Estimated by a model fitted to DFT

According to ML-estimated r2SCAN+rVV10, orthorhombic Fe3C(010) on a triclinic Ca2V2O7(001) substrate (remark: this method failed a lab check: work of separation) has an interfacial work of separation of 1.85 J/m^2.
According to ML-estimated r2SCAN+rVV10, Ga(010) on PtSi(011) (MnP structure) (remark: this method has passed no lab check, and failed one on pairs that react) has an interfacial work of separation of 2.09 J/m^2.
According to ML-estimated r2SCAN+rVV10, P63/mmc Co(0001) on Fm-3m ScB12(111) has an interfacial work of separation of 5.71 J/m^2.
According to ML-estimated r2SCAN+rVV10, Au(001) on Si-ended RuSi(111) (caesium chloride structure) (remark: this method has passed no lab check, and failed one on pairs that react) has an interfacial work of separation of 2.76 J/m^2.
According to ML-estimated r2SCAN+rVV10, cubic HfRu(111) on a tetragonal Ga2Te5(101) substrate (remark: this method failed a lab check: work of separation) has an interfacial work of separation of 3.04 J/m^2.
At the ML-estimated r2SCAN+rVV10 level, cubic Li(100) on a hexagonal Dy(10-10) substrate shows an interfacial work of separation of 1.3 J/m^2.
According to ML-estimated r2SCAN+rVV10, cubic YAg(100) on a cubic AgBr(100) substrate (remark: this method failed a lab check: work of separation) has an interfacial work of separation of 2.15 J/m^2.
According to ML-estimated r2SCAN+rVV10, orthorhombic YGe3(021) on a cubic YbHg(100) substrate has an interfacial work of separation of 2.32 J/m^2.
According to ML-estimated r2SCAN+rVV10, orthorhombic LaRh(001) on a tetragonal TiAl(101) substrate has an interfacial work of separation of 2.59 J/m^2.
According to ML-estimated r2SCAN+rVV10, hexagonal Ti2GaC(0001) on a cubic YbHg(110) substrate has an interfacial work of separation of 2.84 J/m^2.
At the ML-estimated r2SCAN+rVV10 level, cubic MgPd(110) on an orthorhombic Cr3C(010) substrate shows an interfacial work of separation of 3.6 J/m^2.
At the ML-estimated r2SCAN+rVV10 level, cubic YNi2(111) on an orthorhombic Cu3Al(001) substrate shows an interfacial work of separation of 3.27 J/m^2.
At the ML-estimated r2SCAN+rVV10 level, cubic Co2FeSi(100) on a cubic ScS(100) substrate shows an interfacial work of separation of 2.24 J/m^2.
At the ML-estimated r2SCAN+rVV10 level, cubic Nb3Sn(100) on a hexagonal MoP(10-10) substrate shows an interfacial work of separation of 3.44 J/m^2.
At the ML-estimated r2SCAN+rVV10 level, hexagonal MgB2(10-11) on a TiSi2(111) [Fddd] substrate shows an interfacial work of separation of 2.02 J/m^2.
According to ML-estimated r2SCAN+rVV10, cubic Fe(110) on a tetragonal MgSiAs2(101) substrate (remark: this method failed a lab check: work of separation) has an interfacial work of separation of 2.4 J/m^2.
According to ML-estimated r2SCAN+rVV10, Im-3m Cs(110) on Fm-3m YH2(111) has an interfacial work of separation of 0.34 J/m^2.
According to ML-estimated r2SCAN+rVV10, Fd-3m C(100) on I4/mcm BaTe2(112) has an interfacial work of separation of 1.89 J/m^2.
According to ML-estimated r2SCAN+rVV10, hexagonal SrAg5(0001) on a cubic HgF2(111) substrate (remark: this method failed a lab check: work of separation) has an interfacial work of separation of 2.8 J/m^2.
At the ML-estimated r2SCAN+rVV10 level, cubic BaSnO3(100) on a tetragonal ZnGa2Te4(100) substrate shows an interfacial work of separation of 0.41 J/m^2.
According to ML-estimated r2SCAN+rVV10, cubic AlP(111)A on a trigonal CaMg2Sb2(0001) substrate has an interfacial work of separation of 1.16 J/m^2.
According to ML-estimated r2SCAN+rVV10, Fm-3m ScS(100) on P-6m2 MoP(10-10) has an interfacial work of separation of 2.27 J/m^2.
According to ML-estimated r2SCAN+rVV10, La(001) on Mo2N(001) (remark: this method has passed no lab check, and failed one on pairs that react) has an interfacial work of separation of 2.53 J/m^2.
At the ML-estimated r2SCAN+rVV10 level, cubic BaSe(100) on an orthorhombic GeS(001) substrate shows an interfacial work of separation of 0.32 J/m^2.
At the ML-estimated r2SCAN+rVV10 level, hexagonal Nb2AlC(0001) on a cubic Ir(110) substrate shows an interfacial work of separation of 6.62 J/m^2.
According to ML-estimated r2SCAN+rVV10, hexagonal Zr5Si3(10-10) on a cubic CdF2(110) substrate (remark: this method failed a lab check: work of separation) has an interfacial work of separation of 3.42 J/m^2.
According to ML-estimated r2SCAN+rVV10, rhombohedral CdCl2(0001) on a trigonal AgScSe2(10-10) substrate has an interfacial work of separation of 0.2 J/m^2.
According to ML-estimated r2SCAN+rVV10, hexagonal TaGe2(10-10) on a cubic Ni3Si(110) substrate has an interfacial work of separation of 4.44 J/m^2.
According to ML-estimated r2SCAN+rVV10, P42/mnm Ti2N(210) on F-43m CuCl(110) (remark: this method failed a lab check: work of separation) has an interfacial work of separation of 2.31 J/m^2.
At the ML-estimated r2SCAN+rVV10 level, tetragonal MnPd(110) on a hexagonal Ti5Si3(10-11) substrate shows an interfacial work of separation of 3.4 J/m^2.
According to ML-estimated r2SCAN+rVV10, tetragonal Pt2Si(100) on a hexagonal V2GaC(0001) substrate has an interfacial work of separation of 4.67 J/m^2.
At the ML-estimated r2SCAN+rVV10 level, tetragonal In(101) on an orthorhombic Au2O3(100) substrate (remark: this method failed a lab check: work of separation) shows an interfacial work of separation of 3.47 J/m^2.